Estimated by a model fitted to DFT

ML-r²SCAN+rVV10 run on Pnma Sr2Ge(100) on P63mc GaN(10-10) finished: work of separation = 1.58 J/m²